Neural-network predictions

compound	symmetry	system	functional	result
MnAu$_{6}$Zn (20$\bar{2}$1) surface	No. 191	-	an ML model of the study of adsorption in HSE06 (starting from r²SCAN's structures)	energy of oxygen adsorption with the Heyd–Scuseria–Ernzerhof (HSE06) functional 1.40 eV
PdAu$_{7}$ (111) surface	No. 225	-	ML-RPBE	adsorption energy of OOH calculated with the RPBE functional 4.45 eV
åkermanite-type Ba$_{2}$MnGe$_{2}$O$_{7}$ (101) surface	-	-	ML-RPBE	N adsorption energy (RPBE) 1.80 eV
BaSr2In9Au6	R-3c	(01-12) surface	ML-RPBE	N adsorption energy (RPBE) 0.92 eV
Ti3AlN	Cmcm	(130) surface	ML-RPBE	adsorption energy of CO calculated with the RPBE functional -2.35 eV
Nd$_{10}$Te$_{3}$Se$_{2}$S$_{10}$ (100) surface	No. 99	-	an ML model of the study of adsorption in HSE06+D4 (starting from r²SCAN+rVV10's structures)	ΔE_S* (HSE06+D4) -0.61 eV
MnPd2	Pnma	(013) surface	ML-r2SCAN	O adsorption energy (r2SCAN) -0.03 eV
AlV$_{2}$Fe$_{13}$Re$_{4}$ (10$\bar{3}$) surface	No. 6	-	an ML model of the study of adsorption in HSE06+D4 (starting from r²SCAN's structures)	ΔE_O* (HSE06+D4) -1.78 eV
La$_{5}$Pb$_{3}$C (10$\bar{1}$0) surface	No. 193	-	ML-r2SCAN	F adsorption energy (r2SCAN) -2.63 eV
Zn$_{4}$SiP$_{4}$ (100) surface	No. 115	-	an ML model of the study of adsorption in HSE06 (starting from r²SCAN's structures)	energy of sulfur adsorption with the Heyd–Scuseria–Ernzerhof (HSE06) functional -0.78 eV
CuBiTe (001) surface	No. 139	-	ML-RPBE	N adsorption energy (RPBE) 1.87 eV
Si$_{5}$Te$_{3}$Ir$_{5}$S$_{2}$ (100) surface	No. 4	-	an ML model of the study of adsorption in HSE06 (starting from r²SCAN+rVV10's structures)	energy of sulfur adsorption with the Heyd–Scuseria–Ernzerhof (HSE06) functional -0.40 eV
TeHg$_{2}$ (100) surface	No. 123	-	ML-r2SCAN	H adsorption energy (r2SCAN) 0.74 eV
KAgSn (210) surface	No. 62	-	ML-BEEF-vdW, on RPBE's structures	BEEF-vdW sulfur adsorption energy E$_{ads}$ -1.11 eV
TiFeSi$_{2}$ (101) surface	No. 71	-	an ML model of the study of adsorption in HSE06 (starting from r²SCAN's structures)	energy of fluorine adsorption with the Heyd–Scuseria–Ernzerhof (HSE06) functional -1.73 eV
fcc Cr (111) surface	-	-	an ML model of the study of adsorption in HSE06 (starting from r²SCAN's structures)	energy of hydrogen adsorption with the Heyd–Scuseria–Ernzerhof (HSE06) functional -0.93 eV
Zn$_{2}$AsO$_{4}$ (110) surface	No. 74	-	an ML model of the study of adsorption in HSE06+D4 (starting from r²SCAN's structures)	ΔE_S* (HSE06+D4) 0.26 eV
K$_{2}$SiSe$_{3}$ (101) surface	No. 2	-	an ML model of the study of adsorption in HSE06 (starting from r²SCAN's structures)	energy of carbon adsorption with the Heyd–Scuseria–Ernzerhof (HSE06) functional 4.80 eV
LaPt4In	Cmmm	(131) surface	ML-BEEF-vdW, on RPBE's structures	BEEF-vdW adsorption energy of OOH 2.71 eV
ZnAu$_{2}$ (112) surface	No. 139	-	an ML model of the study of adsorption in HSE06 (starting from r²SCAN's structures)	E$_{ads}$ of CO (HSE06) -0.24 eV
TaGeAs (031) surface	No. 62	-	ML-RPBE	N adsorption energy (RPBE) -0.51 eV
Cr32GeBi30Te	P-43m	(110) surface	ML-r2SCAN	H adsorption energy (r2SCAN) -0.32 eV
Y$_{2}$ScRu (001) surface	No. 62	-	ML-r2SCAN	F adsorption energy (r2SCAN) -3.33 eV
InTa3N6	Pbcm	(011) surface	an ML model of the study of adsorption in HSE06+D4 (starting from r²SCAN's structures)	ΔE_H* (HSE06+D4) -0.91 eV
V$_{2}$CoN$_{3}$ (001) surface	No. 139	-	ML-r2SCAN	H adsorption energy (r2SCAN) -0.16 eV
SrMg$_{6}$Ag$_{6}$ (105) surface	No. 71	-	ML-RPBE	N adsorption energy (RPBE) -0.01 eV
Y$_{4}$ScN$_{5}$ (001) surface	No. 79	-	an ML model of the study of adsorption in HSE06+D4 (starting from r²SCAN's structures)	ΔE_O* (HSE06+D4) 0.47 eV
Cd$_{2}$Si$_{2}$SbP$_{3}$ (100) surface	No. 5	-	an ML model of the study of adsorption in HSE06 (starting from r²SCAN+rVV10's structures)	E$_{ads}$ of CO (HSE06) -0.32 eV
HfPt$_{2}$ (111) surface	No. 1	-	ML-r2SCAN	O adsorption energy (r2SCAN) -1.24 eV
HfScN$_{2}$ (10$\bar{1}$4) surface	No. 166	-	ML-RPBE	O adsorption energy (RPBE) -0.39 eV
Zr$_{2}$Ta$_{3}$C$_{4}$O (0001) surface	No. 166	-	an ML model of the study of adsorption in HSE06 (starting from r²SCAN's structures)	E$_{ads}$ of CO (HSE06) -1.18 eV
Pt$_{2}$AgAu (001) surface	No. 99	-	ML-RPBE	adsorption energy of HCOO calculated with the RPBE functional -0.19 eV